* Y4TaTi2TeC3 (P-3m1), (10-11) surface: ML-DFT-r2SCAN surface energy 1.27 J/m²
* amorphous hafnium tantalum lead silicon oxide (Hf₀.₃₅Ta₀.₃₃Pb₀.₂₄Si₀.₀₈O₁.₉₂₅): ML-r2SCAN+rVV10 (remark: a learned potential made the glass) formation energy -3.01 eV/atom